Q: What does ML-RPBE give for a (112)-oriented surface of SmAu6Si2 in #123?
A: The adsorption energy of O by RPBE is -0.35 eV.

Task: estimate the ML-r2SCAN meta-GGA result for amorphous SiO2/HfO2 with an oxide layer of 75% Na and 25% B (remark: a learned potential made the glass; this method failed a lab check; the HfO2 is largely crystalline).
Answer: threshold shift -1.374 V

Task: estimate the ML-r2SCAN with HSE06 band edges result for a Sc_Sr center in Sr3Sc2S6 in #139 (in the growth regime where the defect forms most readily) (remark: further charges may be stable).
Answer: formation energy with Fermi level in mid gap 0.11 eV

Task: estimate the ML-r2SCAN+rVV10 result for HgV2O6 in #60.
Answer: shear modulus 40.0 GPa

Q: What does ML-r2SCAN with HSE06 band edges give for TiPt8 on diamond(111) (remark: this method failed a lab check)?
A: The electron barrier is 4.28 eV.

Q: What does ML-HSE06 hybrid DFT give for Ba3IrO6 in #12?
A: The electronic permittivity is 4.79.

Task: estimate the ML-r2SCAN meta-GGA result for glassy cobalt-iron-boron (74 at.% Co, 5 at.% Fe and 21 at.% B) (remark: a learned potential made the glass).
Answer: formation energy 0.03 eV/atom

Q: What does ML-r2SCAN meta-GGA give for MgAg14Sb in Amm2?
A: The shear modulus is 25.3 GPa.

Task: estimate the ML-HSE06, on the structure from r2SCAN result for Hf7AuO16 in Ima2.
Answer: electronic permittivity 5.07

Task: estimate the ML-r2SCAN+rVV10 with HSE06 band edges result for P-4m2 HgCdTe2(100) [zincblende (110)] on P3121 GeO2(10-11).
Answer: valence offset (film less substrate) 3.63 eV

Task: estimate the ML-r2SCAN+rVV10 result for R-3c InF3(01-12) on P-4m2 HgCdTe2(001) [zincblende (100)] (remark: this method failed a lab check).
Answer: work of separation 0.40 J/m²

Q: What does ML-r2SCAN and r2SCAN+rVV10 give for Be8BAsSe2S6 in P3m1?
A: The static dielectric constant is 7.4.

Task: estimate the ML-r2SCAN+rVV10 result for Si32.4Te7.6O19.8N40.2 glass (remark: a learned potential made the glass).
Answer: Young's modulus 157 GPa

Task: estimate the ML-HSE06 hybrid DFT result for Mg-Al-Si-Ti-O glass (cation ratio Mg:Al:Si:Ti = 36:31:21:12) (remark: a learned potential made the glass).
Answer: predicted gap with tail states 4.70 eV

Task: estimate the ML-r2SCAN+rVV10 with HSE06 band edges result for a Sb_Zn center in CuZn2GaSe4 in #121 (remark: further charges may be stable).
Answer: transition level above valence band (0/-1) 1.67 eV

Task: estimate the ML-r2SCAN+rVV10 result for Li(110) on a fluorite-type CaF2(111) substrate (remark: this method failed a lab check).
Answer: work of separation 0.41 J/m²

Q: What does ML-r2SCAN meta-GGA give for a Pt3Sb gate electrode on amorphous HfO2 (remark: a learned potential made the glass; this method failed a lab check)?
A: The effective work function is 4.88 eV.

Q: What does ML-r2SCAN+rVV10 with HSE06 band edges give for a H_i center in Cu2Ga2Te3S in #5 (in the growth regime where the defect forms most readily) (remark: further charges may be stable)?
A: The formation energy with Fermi level in mid gap is 1.83 eV.

Q: What does ML-r2SCAN meta-GGA give for a (001)-oriented surface of InGeSi in #139?
A: The surface energy is 0.58 J/m2.

Task: estimate the ML-r2SCAN meta-GGA result for Si31.6Sc3.1O60.1N5.2 glass (remark: a learned potential made the glass).
Answer: predicted gap with tail states 3.92 eV

Q: What does ML-r2SCAN meta-GGA give for a (0001)-oriented surface of Li10Zr4Zn2InN11 in #166?
A: The ionization potential is 2.83 eV.

Q: What does ML-HSE06 hybrid DFT give for YBiAlRhO6 in #2?
A: The electronic permittivity is 5.34.

Q: What does ML-HSE06 hybrid DFT give for Mg7InGa5 in Imm2?
A: The predicted band gap is 0.00 eV.

Task: estimate the ML-r2SCAN meta-GGA result for Hf3NbZn4 in Im-3m.
Answer: predicted band gap 0.00 eV

Task: estimate the ML-r2SCAN+rVV10 with HSE06 band edges result for an orthorhombic Sn2S3(001)/cubic KBr(100) stack.
Answer: valence offset (film less substrate) 1.47 eV

Task: estimate the ML-r2SCAN meta-GGA result for amorphous Al65Si35 oxynitride with 7% N (remark: a learned potential made the glass).
Answer: formation energy -2.88 eV/atom

Q: What does an ML model of a learned potential give for silicon-tellurium-sulfur glass (26 at.% Si, 61 at.% Te and 13 at.% S)?
A: The density is 4.08 g/cm³.

Q: What does ML-r2SCAN meta-GGA give for the (116) surface of Ba2Y2Pd2SeS in I4mm?
A: The surface energy is 0.62 J/m2.

Task: estimate the ML-r2SCAN with HSE06 band edges result for a C_O center in Lu2ZrO5 in #63 (remark: further charges may be stable).
Answer: transition level above valence band (+1/0) 2.81 eV

Q: What does ML-r2SCAN+rVV10 give for C16H13BN2 in #4?
A: The formation energy is -0.02 eV/atom.

Q: What does ML-r2SCAN meta-GGA give for MnRu2Ir5 in #139?
A: The plasma frequency is 5.52 eV.

Q: What does ML-r2SCAN meta-GGA give for the β-Ga2O3(100)–NiAl interface?
A: The interface energy is -1.62 J/m².